Estimated by a model fitted to DFT

surrogate HSE06 predicts that the Te_C-V_Si complex in 4H-SiC has an equilibrium binding energy at the valence band's top of 3.38 eV.